SrV4O9 in P4/n was studied in ML-PBEsol+U, where its static dielectric constant equals 7.9.